Cr2CoCu2Si4Ir4 [No. 36]; ML-r2SCAN; interband ε2 at 1.25 eV: 30.0
CaFe6Ga2 [Pm]; ML-r2SCAN; elastic modulus (E): 124 GPa
Th3Al12Ga12Pd2 [No. 160]; ML-r2SCAN; maximum plasma energy ħω_p: 4.02 eV
LaCu2SnO4 [No. 164]; ML-r2SCAN; elastic anisotropy index Aᵁ: 4.1
C8H10BrNO [No. 2]; ML-r2SCAN; electron polaron effective mass: 6.0 m₀
BaSr2Sn2O7 [No. 139]; ML-r²SCAN + SOC; conduction-band spin splitting Δc: 0.0 meV
NaLaMg4SbAs3 [No. 36]; ML-r²SCAN+rVV10; C33: 86 GPa
CaCoO3 [No. 2]; ML-r²SCAN+U shifted to the HSE06 gap; birefringence (λ = 589 nm): 0.41
CaAg3Ga4 [No. 123]; ML-r2SCAN; C44: 20.0 GPa
CrCoBiRuSe5 [No. 62]; ML-r²SCAN+rVV10; C44: 38.0 GPa
Ca6MgNi2 [No. 71]; ML-r2SCAN; net magnetic moment μ: 0.005 μB per atom
MgZnTeSe [No. 160], N_{Se}; ML-HSE06 (remark: further charges may be stable); (−1/0) defect level below the bottom of the conduction band: 2.41 eV
CuSr3O6 [I-4]; ML-r2SCAN; elastic modulus (E): 90 GPa
YbIrSn2 [No. 63]; ML-r2SCAN; hydrostatic bulk modulus: 94 GPa
Ag5RuPd4 [No. 117]; ML-r2SCAN; elastic modulus (E): 120 GPa
Ir3Au2In8 [No. 65]; ML-r2SCAN; interband ε2 at 1 eV: 33.6